Learned estimates of DFT results for real and hypothetical materials (not first-principles results):

According to ML-r2SCAN, a-Zr0.39Al0.25Cr0.06B0.3 (remark: a learned potential made the glass) has a mass density of 5.2 g/cm³. According to ML-r2SCAN+rVV10, non-crystalline Ta0.72Ga0.2Nb0.08O2.3 (remark: a learned potential made the glass) has a mass density of 6.8 g/cm³. According to ML-r2SCAN+rVV10, non-crystalline Hf0.34Zr0.25B0.22Si0.19O1.89 (remark: a learned potential made the glass) has a mass density of 5.6 g/cm³. At the ML-r2SCAN+rVV10 level, non-crystalline B0.55Si0.35Al0.1O1.675 (remark: a learned potential made the glass) shows a mass density of 2.0 g/cm³. According to ML-r2SCAN+rVV10, non-crystalline Bi0.37Nb0.34Pb0.29O1.695 (remark: a learned potential made the glass) has a mass density of 7.1 g/cm³. At the ML-r2SCAN+rVV10 level, non-crystalline Al0.59Si0.41O1.705 (remark: a learned potential made the glass) shows a mass density of 2.7 g/cm³. At the ML-r2SCAN+rVV10 level, non-crystalline Al0.73Sc0.27O1.5 (remark: a learned potential made the glass) shows a mass density of 3.3 g/cm³. At the ML-r2SCAN+rVV10 level, amorphous Ta55Zn45 oxide (remark: a learned potential made the glass) shows a mass density of 7.2 g/cm³. At the ML-r2SCAN+rVV10 level, non-crystalline Si0.43Al0.28La0.17B0.12O1.715 (remark: a learned potential made the glass) shows a mass density of 3.3 g/cm³. According to ML-r2SCAN+rVV10, non-crystalline AlSiCaOxNy (Al:Si:Ca = 73:19:8, O:N = 76:24) (remark: a learned potential made the glass) has a mass density of 3.0 g/cm³. At the ML-r2SCAN+rVV10 level, amorphous Sn45W29Zr26 oxide (remark: a learned potential made the glass) shows a mass density of 6.2 g/cm³. According to ML-r2SCAN+rVV10, non-crystalline In0.12Ge0.88 (remark: a learned potential made the glass) has a mass density of 5.6 g/cm³. At the ML-r2SCAN level, a-Fe0.77Sc0.13Zr0.1 (remark: a learned potential made the glass) shows a mass density of 6.7 g/cm³. At the ML-r2SCAN+rVV10 level, amorphous As38Ag12Se50 (remark: a learned potential made the glass) shows a mass density of 5.1 g/cm³. At the ML-r2SCAN level, a-Ti0.76Ta0.18B0.06 (remark: a learned potential made the glass) shows a mass density of 6.9 g/cm³. At the ML-r2SCAN level, a-Co0.57Cr0.08Nb0.07B0.28 (remark: a learned potential made the glass) shows a mass density of 8.0 g/cm³.